Properties predicted by machine learning for real and hypothetical materials (not simulated directly)

[ML-r2SCAN+U] monoclinic La₂NiZrO₆ (space group No. 14), one nickel and one zirconium atom with their lattice sites swapped, charge: 0: energy required to interchange two atoms on nearby lattice sites = 0.77 eV
[ML-DFT-r2SCAN] ScMn6Au6 (space group P6/mmm), Sc and Au on each other's sites, charge: 0: energy required to interchange two atoms on nearby lattice sites = 1.46 eV
[ML-r2SCAN+rVV10] hexagonal NbAsSe₄ (space group No. 187), one arsenic and one niobium atom with their lattice sites swapped, charge: 0: energy required to interchange two atoms on nearby lattice sites = 1.10 eV
[ML-DFT-r2SCAN] trigonal Sr₂Zn₂O₂TeS (space group No. 156), one tellurium and one zinc atom with their lattice sites swapped, charge: 0: energy required to interchange two atoms on nearby lattice sites = 4.40 eV